Learned estimates of DFT results for real and hypothetical materials (not simulated directly).

[ML-r2SCAN] ZrN/Ge(111): interfacial energy per unit area (γ_int) = 1.51 J m-2
[ML-r2SCAN] WRh3/InGaAs2(110): interfacial energy per unit area (γ_int) = 0.70 J m-2